MgIn/Si(110) interface | ML-r²SCAN with HSE06 band edges (remark: this method failed a lab check) | electron barrier: 0.61 eV
β-Al$_{1.5}$In$_{0.5}$O$_3$–β-Al$_{1.5}$Ga$_{0.5}$O$_3$ heterointerface, coherently strained to (001)-oriented β-Ga$_2$O$_3$ | an ML model of a dielectric-dependent hybrid + SOC (remark: this method failed a lab check) | electron barrier from the first layer into the second: 0.44 eV
cubic GaSb(110) on top of tetragonal TeO$_2$(110) | ML-r²SCAN+rVV10 with HSE06 band edges | valence offset (film less substrate): 2.37 eV
ordered InSe$_{0.5}$S$_{0.5}$ (#164), at 300 K | ML-r²SCAN+rVV10 | isotopically pure lattice thermal conductivity: 8.8 W/(m K)
Cu(Au) alloy at 550 K | ML-r2SCAN | free energy of segregation to grain boundaries: -0.33 eV
ML BiOBr contacted by PtTe$_2$ | ML-r²SCAN+rVV10 with HSE06 band edges (remark: this method failed a lab check) | electron barrier: -0.28 eV
InAs–In$_{0.1875}$Ga$_{0.8125}$As$_{0.25}$Sb$_{0.75}$ heterointerface, coherently strained to (001)-oriented InAs | ML-HSE06 + SOC (remark: this method failed a lab check) | hole barrier from the first layer into the second: -0.51 eV
Y$_2$TiSnO$_6$ (#46) | ML-r²SCAN and r²SCAN+rVV10 | electronic permittivity: 5.18
VMnNi$_6$ (#123), (103) surface plane | ML-r2SCAN | adsorption energy of CO by r2SCAN: -2.05 eV
rhombohedral Sb(0001) grown on hexagonal Li$_3$P(0001) | ML-r²SCAN+rVV10 (remark: this method failed a lab check) | work of separation: 0.43 J/m²
lanthanum titanium oxynitride (LaTiO$_2$N) (#4) | ML-HSE06 | electronic permittivity: 6.62
ML PtS$_2$ contacted by HfN(100) | ML-r²SCAN+rVV10 with HSE06 band edges (remark: this method failed a lab check) | electron barrier: 1.04 eV